Predictions of a model fitted to DFT for known or invented materials

We ran ML-r2SCAN+rVV10 with HSE06 band edges on Fm-3m Mg2Ge(110) on top of R-3m RbPrS2(0001), fit 2 (remark: 4f levels left out) and found that its Ev(Mg2Ge) - Ev(RbPrS2) is -0.1 eV.
When Fm-3m Ar(111) on top of Fm-3m PbTe(100) is calculated with ML-r2SCAN+rVV10 with HSE06 band edges, the Ev(Ar) - Ev(PbTe) is -6.3 eV.